- amorphous Y65Hf35 oxynitride with 35% N: ML-r2SCAN+rVV10 (remark: a learned potential made the glass) tensile modulus 120 GPa